Estimated by a model fitted to DFT

| compound | functional | remark | result |
|---|---|---|---|
| YCo5(11-21) (P6/mmm)/Nb4N5(100) (I4/m) interface | surrogate r2SCAN+rVV10 | - | separation work 2.72 J m-2 |
| P6/mmm SrPd5(0001) on P212121 BaSiO3(001) | surrogate r2SCAN+rVV10 | this method failed a lab check: work of separation | separation work 0.97 J m-2 |
| TaC(100) (Fm-3m)/TiSe(10-10) (P6_3/mmc) interface | surrogate r2SCAN+rVV10 | - | separation work 0.81 J m-2 |
| NdCd(100) (Pm-3m)/CoSi2(110) (Fm-3m) interface | surrogate r2SCAN+rVV10 | - | separation work 3.22 J m-2 |
| TaB2(10-11) (P6/mmm)/MoSi2(001) (I4/mmm) interface | surrogate r2SCAN+rVV10 | - | separation work 2.63 J m-2 |
| GeAsSe(001) (Pnna)/TeO3(01-12) (R-3c) interface | surrogate r2SCAN+rVV10 | - | separation work 0.93 J m-2 |
| interface between CuAu(101) and WO2(111) | surrogate r2SCAN+rVV10 | this method has passed no lab check, and failed one on pairs that react | ideal work of separation (W_sep) 1.95 J m-2 |
| W2C(010) (Pbcn)/Ca2Ge(001) (Pnma) interface | surrogate r2SCAN+rVV10 | this method failed a lab check: work of separation | separation work 2.43 J m-2 |
| Cu3Au(100) (Pm-3m)/Cu2ZnSnS4(001) (I-4) interface | surrogate r2SCAN+rVV10 | this method failed a lab check: work of separation | separation work 1.73 J m-2 |
| Pb(100) (Fm-3m)/Co2B(211) (I4/mcm) interface | surrogate r2SCAN+rVV10 | - | separation work 2.15 J m-2 |
| InN(11-20) (P6_3mc)/CsAu(110) (Pm-3m) interface | surrogate r2SCAN+rVV10 | - | separation work 0.66 J m-2 |
| MgGeAs2(110) (I-42d)/MgO(100) (Fm-3m) interface | surrogate r2SCAN+rVV10 | - | separation work 0.35 J m-2 |
| ZrSe3(001) (P2_1/m)/SiGe(110) (F-43m) interface | surrogate r2SCAN+rVV10 | - | separation work 0.65 J m-2 |
| PdTe(10-11) (P6_3/mmc)/PtSi(100) (Pnma) interface | surrogate r2SCAN+rVV10 | - | separation work 1.86 J m-2 |
| Ca3SiO(100) (Pnma)/AlTaO4(010) (Pbcn) interface | surrogate r2SCAN+rVV10 | - | separation work 1.18 J m-2 |
| interface between Zn(0001) and Ta-terminated Ta2AlC(0001) | surrogate r2SCAN+rVV10 | this method has passed no lab check, and failed one on pairs that react | ideal work of separation (W_sep) 3.54 J m-2 |
| SiC(111)A (F-43m)/Nd2O3(0001) (P-3m1) interface | surrogate r2SCAN+rVV10 | - | separation work 2.4 J m-2 |
| Zr3Te(110) (I-4)/Ir(100) (Fm-3m) interface | surrogate r2SCAN+rVV10 | - | separation work 6.21 J m-2 |
| TaN(11-20) (P-6m2)/Ta2Ni(110) (I4/mcm) interface | surrogate r2SCAN+rVV10 | - | separation work 4.82 J m-2 |
| SrPd5(10-10) (P6/mmm)/Ni3Sn4(100) (C2/m) interface | surrogate r2SCAN+rVV10 | - | separation work 3.39 J m-2 |
| ScAl3(111) (Pm-3m)/W(100) (Pm-3n) interface | surrogate r2SCAN+rVV10 | - | separation work 4.2 J m-2 |
| Nb2Se(001) (C2/m)/HfTe2(0001) (P-3m1) interface | surrogate r2SCAN+rVV10 | - | separation work 0.55 J m-2 |
| Pna21 MgSiN2(010) on Pna21 ZnGeN2(010) | surrogate r2SCAN+rVV10 | - | separation work 4.35 J m-2 |
| Fm-3m CaSe(100) on Pnma Sb2Se3(101) | surrogate r2SCAN+rVV10 | - | separation work 0.35 J m-2 |
| TaN(10-10) (P-6m2)/PdSb2(100) (Pa-3) interface | surrogate r2SCAN+rVV10 | - | separation work 0.79 J m-2 |
| W2B(211) (I4/mcm)/TbAs(100) (Fm-3m) interface | surrogate r2SCAN+rVV10 | - | separation work 2.57 J m-2 |
| ZrNi3(0001) (P6_3/mmc)/Au(100) (Fm-3m) interface | surrogate r2SCAN+rVV10 | - | separation work 3.36 J m-2 |
| I4/mmm NbPd3(101) on F-43m InAs(110) | surrogate r2SCAN+rVV10 | this method failed a lab check: work of separation | separation work 2.5 J m-2 |
| V2B3(010) (Cmcm)/CaPtO3(011) (Cmcm) interface | surrogate r2SCAN+rVV10 | this method failed a lab check: work of separation | separation work 4.83 J m-2 |
| MoN(11-20) (P6_3mc)/SnSb2Te4(0001) (R-3m) interface | surrogate r2SCAN+rVV10 | this method failed a lab check: work of separation | separation work 1.35 J m-2 |
| ScPd3(111) (Pm-3m)/SnO2(101) (P4_2/mnm) interface | surrogate r2SCAN+rVV10 | this method failed a lab check: work of separation | separation work 2.46 J m-2 |
| Ccce AuSn4(010) on Fm-3m LaTe(100) | surrogate r2SCAN+rVV10 | - | separation work 1.35 J m-2 |